All results below come from a machine-learned surrogate that estimates what the named method would give; none is a calculation or measurement. Some random noise has been added.

The ML-HSE pairing energy (positive if bound) for neutral defects for the Nb–Zr complex (Nb_i–Zr_i) in diamond-cubic Ge is 1.69 eV.
Here the relaxed work of adhesion for Zn(0001) deposited over an amount of O equivalent to 0.53 ML on Ta2C(01-12) (remark: this method has passed no lab check, and failed one on pairs that react) is given by ML-r2SCAN+rVV10 as 0.44 J/m².
Using ML-r²SCAN, we find that the segregation energy for In occupying one Si site at the interface that Si(100) forms with Ti2Cu3 (remark: an idealized interface) is -1.8 eV.
Note on Al_{i}-Al_{i} in diamond-cubic Ge (Fd-3m): binding energy (positive if they attract) (between neutral defects) with ML-HSE is 1.2 eV.
ML-HSE | Na on Si's site next to interstitial Al in diamond cubic Si (Fd-3m) | binding energy (positive if they attract) (between neutral defects) | about 4.58 eV
The binding energy (neutral pair from neutral constituents, positive = bound) for Au on Zn's site next to interstitial Pd in zinc-blende ZnS (F-43m), according to ML-HSE, is 3.31 eV.
If you need the work of separation (relaxed, with the impurity staying on whichever surface gives the lower energy) for the Cr(110)/baddeleyite-type HfO2(-111) boundary decorated with 9.2 atoms/nm² of Al (remark: this method failed a lab check: a work of adhesion's change between two substrates), ML-r2SCAN+rVV10 gives 1.4 J/m².
Based on ML-HSE, the trapping energy (energy released when the neutral cluster binds one more neutral interstitial) for the H_i defect held at a cluster of two N substituted next to a vacancy in diamond-cubic Ge (Fd-3m) is estimated at about 2.3 eV.
In this work, the separation energy per unit area (after relaxation, impurity kept on the side that minimizes the energy) for Pt3Sn(111)/S-terminated Ti2SC(0001) with 4.3e14 N atoms per square centimetre between film and substrate (remark: not checked against measurements) at the ML-r²SCAN level is about 0.4 J/m².
